A machine-learned model estimated all of the following values to approximate the stated functional; they are not calculations or measurements. Some random noise has been added.

For the dopant segregation energy of one Hf atom in an interstitial position at the interface between Mo3Ge (A15) and Si(001) (remark: an idealized interface), surrogate r2SCAN yields -3.8 eV.
Surrogate r2SCAN | substitutional Sb on the Si site sitting between the Co film and the Si(001) surface (remark: an idealized interface) | segregation energy per atom (most stable interface position minus a position inside the semiconductor) | -0.53 eV
Method: surrogate r2SCAN; property: dopant segregation energy (positive if the dopant prefers the semiconductor interior to every interface site); structure: interstitial Sc at an interface site in the ScNi2Ga (relaxed from COD 1523490)/Si(110) stack (remark: an idealized interface); value: about -2.5 eV.
Based on surrogate r2SCAN, the solute segregation energy (energy with the dopant at its preferred interface site less that with it in the semiconductor) for the Zr interstitial at the Au/Ge(001) interface (remark: an idealized interface) is estimated at -3.41 eV.
This section concerns WGe2 (MoSi2 type) on Si(110) with one B atom in an interstitial position at the interface (remark: an idealized interface), whose segregation energy (dopant energy at the best interface site minus that inside the semiconductor) in surrogate r2SCAN is -3.5 eV.
For the amorphous Hf0.6Mg0.4O1.6/Si(001) heterointerface hosting interstitial O (remark: an idealized interface; a learned potential made the glass), the surrogate r2SCAN best-site segregation energy (interface minus semiconductor interior) is -1.8 eV.
In this work, the interface segregation energy for a single Cr interstitial at the interface of Ge(111) with an overlayer of TaGe2 (remark: an idealized interface) at the surrogate r2SCAN level is -3.3 eV.
For an extra Au atom between lattice sites at the Cu (fcc)/Si(001) interface (remark: an idealized interface), the bulk-to-interface segregation energy at the surrogate r2SCAN level of theory is -2.35 eV.
Using surrogate r2SCAN, we find that the segregation energy for an extra F atom between lattice sites at the junction of amorphous Sc0.6La0.4O1.5 and Si(001) (remark: an idealized interface; a learned potential made the glass) is about -1.8 eV.
The surrogate r2SCAN result for the interfacial segregation energy (energy at the preferred interface site, taking the semiconductor interior as zero) of an extra vanadium atom between lattice sites where Sb meets Si(001) (remark: an idealized interface) is about -0.3 eV.
For the Y3Ge5 (AlB2 type with ordered vacancies)/Si(111) heterointerface hosting a single Se atom replacing Si (remark: an idealized interface), the segregation energy per atom (most stable interface position minus a position inside the semiconductor) at the surrogate r2SCAN level of theory is -1.1 eV.
Within surrogate r2SCAN, the segregation energy (negative when the best interface site is more stable than a site inside the semiconductor) for one P atom in place of a host Si atom at the Sc2Pt (relaxed from COD 2106085)/Si(110) interface (remark: an idealized interface) comes to about -1.22 eV.
Question: For a single Ni interstitial located at the Si(110)/Ir2Si boundary (remark: an idealized interface), what is the best-site segregation energy in surrogate r2SCAN? Answer: -1.7 eV.
For a single Zr interstitial at the boundary between Si(001) and a film of Ga (α-gallium) (remark: an idealized interface), the interfacial segregation energy (energy at the preferred interface site, taking the semiconductor interior as zero) expected from surrogate r2SCAN is about -2.9 eV.
Entry for N substituting for Si located at the Si(111)/Er5Si3 (Mn5Si3 type) boundary (remark: an idealized interface): surrogate r2SCAN interface segregation energy (lowest-energy interface site minus semiconductor bulk site) = about -2.32 eV.
Result for the vanadium interstitial at the interface between amorphous Tb2O3 and Si(001) (remark: an idealized interface; a learned potential made the glass), surrogate r2SCAN level, minimum segregation energy (interface minus semiconductor interior, at the most favourable site): -3.0 eV.
Estimated energy of segregation (dopant at the optimal interface site minus dopant in the semiconductor) for the Bi-on-Ge substitution in the interfacial region of TaGe2/Ge(111) (remark: an idealized interface) (surrogate r2SCAN): -1.4 eV.
